Neither calculated nor measured, every value below is a machine-learned model's estimate of what the named method would find. Some random noise has been added.

The ML-predicted HSE06 data give the pairing energy for neutral pair from neutral constituents (> 0 is attractive) for S on O's site next to interstitial Cl in alpha-quartz GeO2 (P3121) as 1.0 eV.
The predicted film-substrate work of separation (including relaxation, with the impurity remaining on the surface where it is more stable) for the Ag(111)/scheelite-structured CaMoO4(112) interface with 0.86 ML of S (remark: this method failed a lab check: a work of adhesion's change between two substrates), using ML-predicted r2SCAN+rVV10, is about 0.33 J/m^2.
Note that the ML-predicted r2SCAN energy of segregation (dopant at the optimal interface site minus dopant in the semiconductor) for the Rh2Sb/Si(110) heterointerface hosting an extra Mn atom between lattice sites (remark: an idealized interface) is -2.13 eV.
Turning to the Sb-on-S substitution and the V_S defect on neighbouring sites in monolayer WS2, the ML-predicted HSE06 binding energy (separated minus paired, all defects neutral) amounts to 0.8 eV.
In this work, the solute segregation energy (energy with the dopant at its preferred interface site less that with it in the semiconductor) for Co on Ge(110) with C at an interstitial site at the interface (remark: an idealized interface) at the ML-predicted r2SCAN level is -4.0 eV.
Question: For one Se atom in place of a host Si atom at the interface of Ag on Si(110) (remark: an idealized interface), what is the best-site segregation energy (interface minus semiconductor interior) in ML-predicted r2SCAN? Answer: -2.20 eV.
The table lists the ML-predicted r2SCAN best-site segregation energy for an extra Ag atom between lattice sites in the interfacial region of FeB4 (relaxed from COD 1512396)/Si(110) (remark: an idealized interface) as -1.7 eV.
This section concerns Co at an interstitial site trapped by a monovacancy with one In substituted in its first shell in diamond-cubic Ge (Fd-3m), whose neutral-interstitial binding energy in ML-predicted HSE06 is about 2.6 eV.
The ML-predicted r2SCAN result for the segregation energy (negative when the best interface site is more stable than a site inside the semiconductor) of Bi occupying one Ge site at the interface between Li and Ge(111) (remark: an idealized interface) is -1.4 eV.
